A fitted model's guesses.

At the ML-DFT (r2SCAN) level, Y3O (space group R-3c, #167) shows a resistivity ρ at 300 K of 131 μΩ-cm.